Values estimated by a neural network.

When non-crystalline Ge–Sb–P–Te (16 at.% Ge, 38 at.% Sb, 17 at.% P and 29 at.% Te) is calculated with ML-r²SCAN+rVV10 (remark: a learned potential made the glass), the E-modulus is 30 GPa. We ran ML-DFT-HSE06 on Sn5Pd3Se7 (P-1, triclinic) and found that its predicted band gap is 0.1 eV. We ran ML-DD-RSH-CAM on substitutional aluminum on the indium site (AlIn) in AgInS2 (I-42d, tetragonal) (remark: further charges may be stable) and found that its (−1/0) thermodynamic transition level above the valence band edge is 2.3 eV. When a single gallium impurity atom in As (Cmce, orthorhombic) is calculated with ML-r²SCAN+rVV10, the heat of solution ΔH_sol from the pure element is 0.1 eV. When the ScAu/ZnO(000-1) metal-semiconductor junction is calculated with ML-r²SCAN with HSE06 band edges (remark: this method failed a lab check), the Φ_Bn is -0.1 eV. We ran ML-r²SCAN+rVV10 on HfNb2O7 (R-3m, rhombohedral) and found that its incompressibility is 72 GPa. We ran ML-DFT-r2SCAN on LaMg6B4Pt12Au4 (R-3m) and found that its enthalpy of formation is -0.7 eV atom⁻¹. When a Bi4Si3O12(100)/NbO2(101) stack is calculated with ML-r²SCAN+rVV10 with HSE06 band edges, the VBO (Bi4Si3O12 relative to NbO2) is -2.3 eV.